Values estimated by a neural network for materials that may not exist:

| Formula | Space group | Method | Average ħω_LO [meV] |
|---|---|---|---|
| actinium niobium sulfide (AcNbS4) | C2/c, monoclinic | ML-DFT-r2SCAN | 28.0 |